Machine-learning estimates for possibly hypothetical materials (not calculations).

When zinc selenide (001) covered by PdBi₂ is calculated with ML-r2SCAN, the interface energy is 0.6 J/m².
When aluminum antimonide (110) covered by lanthanum monoselenide is calculated with ML-r2SCAN, the interface energy is 0.3 J/m².